{"compound": "NdMn3Zr4O12", "space_group": "R-3", "method": "ML-r2SCAN+U", "m_h [m_e]": 9.3}